{"compound": "LiSr2Mo intermetallic", "space_group": "R3m", "system": "(0001) surface", "method": "ML-DFT-r2SCAN", "adsorption energy of O by r2SCAN [eV]": -2.55}
{"compound": "Zr5Ni3Sn3Te2", "space_group": "Cmcm", "system": "(110) surface", "method": "ML-RPBE", "adsorption energy of O by RPBE [eV]": -1.93}
{"compound": "Zr8C7As2", "space_group": "P-3m1", "system": "(0001) surface", "method": "ML-RPBE", "adsorption energy of O by RPBE [eV]": 1.23}
{"compound": "NdAl4C3N", "space_group": "C2/m", "system": "(201) surface", "method": "ML-RPBE", "adsorption energy of C by RPBE [eV]": 2.87}
{"compound": "ErAu3B", "space_group": "Pm-3m", "system": "(111) surface", "method": "ML-BEEF-vdW, on RPBE's structures", "adsorption energy of O by BEEF-vdW [eV]": -1.29}
{"compound": "Cu3NiSbPd3", "space_group": "P3", "system": "(01-11) surface", "method": "ML-DFT-r2SCAN", "adsorption energy of F by r2SCAN [eV]": -0.51}
{"compound": "Sc3Ga5 intermetallic", "space_group": "Cmmm", "system": "(221) surface", "method": "an ML model of the study of adsorption in HSE06+D4 (starting from r2SCAN's structures)", "adsorption energy of NH3 by HSE06+D4 [eV]": -1.22}
{"compound": "Ni6AuGe", "space_group": "P4/mmm", "system": "(111) surface", "method": "ML-RPBE", "adsorption energy of CO by RPBE [eV]": -1.64}
{"compound": "LaLuO3", "space_group": "R-3c", "system": "(11-20) surface", "method": "ML-RPBE", "adsorption energy of H by RPBE [eV]": 0.52}
{"compound": "AgNbSiS4", "space_group": "Amm2", "system": "(010) surface", "method": "ML-RPBE", "adsorption energy of Cl by RPBE [eV]": 0.23}
{"compound": "tantalum copper carbide Ta4CuC", "space_group": "P-3m1", "system": "(11-20) surface", "method": "ML-RPBE", "adsorption energy of N by RPBE [eV]": -2.47}
{"compound": "Ni2Co13 intermetallic", "space_group": "P-1", "system": "(11-2) surface", "method": "ML-DFT-r2SCAN", "adsorption energy of H by r2SCAN [eV]": -0.61}
{"compound": "Be4B2Se3S4", "space_group": "Pmn21", "system": "(110) surface", "method": "an ML model of the study of adsorption in HSE06+D4 (starting from r2SCAN's structures)", "adsorption energy of O by HSE06+D4 [eV]": 1.03}
{"compound": "NbB", "space_group": "P6/mmm", "system": "(20-21) surface", "method": "an ML model of the study of adsorption in HSE06+D4 (starting from r2SCAN's structures)", "adsorption energy of CO by HSE06+D4 [eV]": -2.44}
{"compound": "titanium molybdenum boride TiMoB", "space_group": "Cmcm", "system": "(001) surface", "method": "ML-RPBE", "adsorption energy of C by RPBE [eV]": 0.58}
{"compound": "Mg4CuPd2 intermetallic", "space_group": "I4/mmm", "system": "(001) surface", "method": "ML-DFT-r2SCAN", "adsorption energy of OH by r2SCAN [eV]": -1.62}
{"compound": "lithium palladium hydride Li2PdH4", "space_group": "Cmce", "system": "(111) surface", "method": "ML-BEEF-vdW, on RPBE's structures", "adsorption energy of OH by BEEF-vdW [eV]": -0.01}
{"compound": "NbWNi14", "space_group": "P4/mmm", "system": "(100) surface", "method": "ML-RPBE", "adsorption energy of CO by RPBE [eV]": -1.76}
{"compound": "molybdenum titanium iron oxide MoTiFeO4", "space_group": "Cm", "system": "(20-1) surface", "method": "ML-RPBE", "adsorption energy of OH by RPBE [eV]": -1.04}
{"compound": "manganese rhodium germanide Mn3Rh4Ge", "space_group": "P4/mmm", "system": "(112) surface", "method": "ML-RPBE", "adsorption energy of H by RPBE [eV]": -0.57}
{"compound": "InNi3Cu2 intermetallic", "space_group": "P6/mmm", "system": "(20-23) surface", "method": "ML-RPBE", "adsorption energy of H by RPBE [eV]": -0.50}
{"compound": "Tm4MgC2S2Br2", "space_group": "P-3m1", "system": "(10-10) surface", "method": "an ML model of the study of adsorption in HSE06 (starting from r2SCAN+rVV10's structures)", "adsorption energy of CO by HSE06 [eV]": -1.37}
{"compound": "Mg3VIn6As4Rh13", "space_group": "I4/mmm", "system": "(301) surface", "method": "ML-RPBE", "adsorption energy of C by RPBE [eV]": 2.48}
{"compound": "Ba5Zn3O", "space_group": "P4/nmm", "system": "(111) surface", "method": "ML-DFT-r2SCAN", "adsorption energy of HCOO by r2SCAN [eV]": -3.42}